brookite-structured titanium dioxide (001)/lead (111) interface by ML-r2SCAN+rVV10 → interfacial distance 2.48 Å
yttrium orthoaluminate (010)/thallium (0001) interface by ML-r2SCAN+rVV10 → interfacial distance 1.86 Å
yttrium orthoaluminate (001)/silver (001) interface by ML-r2SCAN+rVV10 → interfacial distance 2.14 Å
osmium diboride (110)/potassium (110) interface by ML-r2SCAN+rVV10 → interfacial distance 2.38 Å
iridium oxide (100)/magnesium (0001) interface by ML-r2SCAN+rVV10 → interfacial distance 0.88 Å
molybdenum diboride (10−14)/silver (001) interface by ML-r2SCAN+rVV10 → interfacial distance 2.02 Å
lithium phosphate (010)/iron (110) interface by ML-r2SCAN+rVV10 → interfacial distance 2.37 Å
Ta(110) on ZnGa2O4(001) (spinel structure) by ML-r2SCAN+rVV10 → interfacial distance 1.47 Å
Sr(111) on Re-ended ReB2(0001) (rhenium diboride structure) by ML-r2SCAN+rVV10 → interfacial distance 2.88 Å
B-ended scandium diboride (0001)/thallium (0001) interface by ML-r2SCAN+rVV10 → interfacial distance 2.31 Å
ruthenium dioxide (101)/lithium (110) interface by ML-r2SCAN+rVV10 → interfacial distance 0.88 Å
tungsten disilicide (101)/ruthenium (0001) interface by ML-r2SCAN+rVV10 → interfacial distance 1.82 Å
lanthanum oxide (0001)/nickel (001) interface by ML-r2SCAN+rVV10 → interfacial distance 1.62 Å
Sr-ended strontium hafnate (101)/gold (001) interface by ML-r2SCAN+rVV10 → interfacial distance 2.55 Å
La(111) on MoSi2(101) (molybdenum disilicide structure) by ML-r2SCAN+rVV10 → interfacial distance 2.05 Å
Hf(0001) on CoSi(110) (FeSi structure) by ML-r2SCAN+rVV10 → interfacial distance 1.69 Å
TiAl-ended Ti3AlC (111)/iridium (001) interface by ML-r2SCAN+rVV10 → interfacial distance 1.95 Å
nickel germanide (210)/chromium (110) interface by ML-r2SCAN+rVV10 → interfacial distance 1.87 Å
N-ended ditantalum nitride (−12−11)/iron (110) interface by ML-r2SCAN+rVV10 → interfacial distance 1.28 Å
molybdenum trioxide (100)/tungsten (110) interface by ML-r2SCAN+rVV10 → interfacial distance 1.38 Å
diplatinum silicide (101)/thallium (0001) interface by ML-r2SCAN+rVV10 → interfacial distance 2.24 Å
O-ended PtCoO2 (01−11)/potassium (110) interface by ML-r2SCAN+rVV10 → interfacial distance 1.40 Å
strontium fluoride (110)/silver (111) interface by ML-r2SCAN+rVV10 → interfacial distance 2.83 Å
Ti-ended titanium silicon carbide (0001)/ruthenium aluminide (110) interface by ML-r2SCAN+rVV10 → interfacial distance 2.33 Å
strontium stannate (001)/iridium (111) interface by ML-r2SCAN+rVV10 → interfacial distance 1.74 Å
calcium zirconate (001)/ruthenium (0001) interface by ML-r2SCAN+rVV10 → interfacial distance 1.71 Å
Ga(010) on Y2SiO5(−111) (X2 oxyorthosilicate structure) by ML-r2SCAN+rVV10 → interfacial distance 1.77 Å
TiO2-ended barium titanate (001)/indium (101) interface by ML-r2SCAN+rVV10 → interfacial distance 2.44 Å
titanium carbide (001)/silver (001) interface by ML-r2SCAN+rVV10 → interfacial distance 2.28 Å
Sb(0001) on KTaO3(110) (cubic perovskite structure) by ML-r2SCAN+rVV10 → interfacial distance 2.52 Å
TiAl(101) on Ta2Si(101) (CuAl2 structure) by ML-r2SCAN+rVV10 → interfacial distance 1.98 Å
gallium nitride (11−20)/scandium (0001) interface by ML-r2SCAN+rVV10 → interfacial distance 1.60 Å